Surrogate-model predictions

With estimated r2SCAN+rVV10, we obtain for LiNbO3 (11-20) [R3c] deposited on LuVO4 (110) [I41/amd] a work of separation of 1.63 J m⁻².
Calculations on Ni2In3 (0001) [P-3m1] deposited on Nb3Au (111) [Pm-3n] with estimated r2SCAN+rVV10 yield a work of separation of 3.37 J m⁻².
With estimated r2SCAN+rVV10, we obtain for PtTe (0001) [R-3m] deposited on KBr (100) [Fm-3m] (remark: this method failed a lab check: work of separation) a work of separation of 0.28 J m⁻².
Calculations on CoGe2 (201) [Cmce] deposited on Nb2AlC (0001) [P63/mmc] with estimated r2SCAN+rVV10 yield a work of separation of 4.56 J m⁻².
Calculations on GdTaO4 (001) [P2/c] deposited on Ag2O3 (010) [Fdd2] with estimated r2SCAN+rVV10 yield a work of separation of 1.69 J m⁻².
With estimated r2SCAN+rVV10, we obtain for BiTi8O7 (010) [Cmmm] deposited on NdRhO3 (001) [Pnma] (remark: this method failed a lab check: work of separation) a work of separation of 3.01 J m⁻².
With estimated r2SCAN+rVV10, we obtain for TiSb2 (112) [I4/mcm] deposited on Pt3Ge (101) [I4/mcm] a work of separation of 2.47 J m⁻².
Calculations on Er (0001) [P63/mmc] deposited on YSe (100) [Fm-3m] with estimated r2SCAN+rVV10 yield a work of separation of 1.54 J m⁻².
Calculations on NbAs (101) [I41md] deposited on WSi2 (110) [I4/mmm] with estimated r2SCAN+rVV10 yield a work of separation of 2.91 J m⁻².
With estimated r2SCAN+rVV10, we obtain for TiGe2 (010) [Fddd] deposited on Ag (100) [Fm-3m] a work of separation of 1.76 J m⁻².
Calculations on InGaSb2 (112) [P-4m2] [zincblende (110)] deposited on TlI (001) [Cmcm] with estimated r2SCAN+rVV10 yield a work of separation of 0.46 J m⁻².
Calculations on NbC (100) [Fm-3m] deposited on Zr (0001) [P63/mmc] with estimated r2SCAN+rVV10 yield a work of separation of 3.57 J m⁻².
With estimated r2SCAN+rVV10, we obtain for TiB2 (10-12) [P6/mmm] deposited on V8N (110) [P42/mnm] a work of separation of 6.53 J m⁻².
With estimated r2SCAN+rVV10, we obtain for TaC (100) [Fm-3m] deposited on VN (100) [Fm-3m] a work of separation of 1.66 J m⁻².
With estimated r2SCAN+rVV10, we obtain for P63/mmc Zr(0001) on Fm-3m InTe(100) a work of separation of 2.33 J m⁻².
With estimated r2SCAN+rVV10, we obtain for Pd4Se (001) [P-421c] deposited on ZnGeAs2 (100) [I-42d] (remark: this method failed a lab check: work of separation) a work of separation of 2.53 J m⁻².
Calculations on CuAu (101) on rock salt-structured NaCl (001) with estimated r2SCAN+rVV10 (remark: this method failed a lab check: a work of adhesion's change between two substrates) yield a work of separation of 0.44 J m⁻².
Calculations on SrPd5 (11-21) [P6/mmm] deposited on Mg4Nb2O9 (0001) [P-3c1] with estimated r2SCAN+rVV10 (remark: this method failed a lab check: work of separation) yield a work of separation of 1.15 J m⁻².
Calculations on VIr3 (100) [Pm-3m] deposited on Au (111) [Fm-3m] with estimated r2SCAN+rVV10 yield a work of separation of 4.05 J m⁻².
With estimated r2SCAN+rVV10, we obtain for Cr (110) [Im-3m] deposited on ScPt3 (110) [Pm-3m] a work of separation of 5.3 J m⁻².
With estimated r2SCAN+rVV10, we obtain for VTc (100) [Pm-3m] deposited on NdPdBi (110) [F-43m] (remark: this method failed a lab check: work of separation) a work of separation of 2.86 J m⁻².
Calculations on Ca2Ga2O5 (010) [Ima2] deposited on RuP2 (010) [Pnnm] with estimated r2SCAN+rVV10 yield a work of separation of 1.36 J m⁻².
Calculations on Ama2 Sr2SnS4(100) on Fd-3m Ca2Ta2O7(110) with estimated r2SCAN+rVV10 yield a work of separation of 0.62 J m⁻².
With estimated r2SCAN+rVV10, we obtain for TiN (100) [Fm-3m] deposited on V3Si (100) [Pm-3n] a work of separation of 2.67 J m⁻².